Calculated results with some random noise added

Within approximate HSE06, the $\mathrm{F_{O}}$–$\mathrm{F_{O}}$ center in baddeleyite (zirconia) is found to have a binding energy E$_{b}$ (energy cost of separating the pair) for $\mathrm{F_{O}}^{×}$ + $\mathrm{F_{O}}^{•}$ -> ($\mathrm{F_{O}}$-$\mathrm{F_{O}}$)$^{•}$ of -0.12 eV.
Within approximate HSE06, the $\mathrm{Zn_{Ga}}$–$\mathrm{v_{P}}$ center in cubic gallium phosphide is found to have a charge-state transition level (−/2−) referenced to the VBM of 1.39 eV.
Interstitial sulfur ($\mathrm{S_{i}}$) diffusion in corundum alumina [R$\bar{3}$c, rhombohedral] (charge state +2) was studied in approximate r2SCAN, where its 3D migration barrier equals 2.19 eV.
The $\mathrm{Lu_{Hf}}$–$\mathrm{Sr_{Hf}}$ center in monoclinic hafnium oxide was studied in approximate HSE06 (remark: the host may rearrange around Lu_Hf–Sr_Hf(-1); the host may rearrange around Sr_Hf(0)), where its binding energy E$_{b}$ (energy cost of separating the pair) for $\mathrm{Lu_{Hf}}$′ + $\mathrm{Sr_{Hf}}^{×}$ -> ($\mathrm{Lu_{Hf}}$-$\mathrm{Sr_{Hf}}$)′ equals 0.6 eV.
Within approximate HSE06, the $\mathrm{Ca_{Ga}}$–$\mathrm{Cd_{Ga}}$ center in wurtzite gallium nitride is found to have a charge-state transition level (+/0) referenced to the VBM of 0.12 eV.
The $\mathrm{H_{i}}$–$\mathrm{H_{i}}$ center in diamond-cubic germanium was studied in approximate HSE06, where its binding energy E$_{b}$ (energy cost of separating the pair) for neutral defects equals 3.41 eV.
Within approximate HSE06, the $\mathrm{N_{C}}$–$\mathrm{P_{C}}$ center in 4H-silicon carbide is found to have a binding energy E$_{b}$ (energy cost of separating the pair) for $\mathrm{N_{C}}^{•}$ + $\mathrm{P_{C}}^{•}$ + e⁻ -> ($\mathrm{N_{C}}$-$\mathrm{P_{C}}$)$^{•}$ of 0.11 eV.
Interstitial carbon ($\mathrm{C_{i}}$) diffusion in zinc-blende indium phosphide [F$\bar{4}$3m, cubic] (charge state 0, unpaired electrons: 2) was studied in approximate r2SCAN (remark: If the spin changes on the way, to 0 unpaired electrons, the barrier in r2SCAN could be as low as 1.05 eV; If the spin changes on the way, to 0 unpaired electrons, the barrier in HSE06 could be as low as 1.12 eV), where its 3D migration barrier equals 1.53 eV.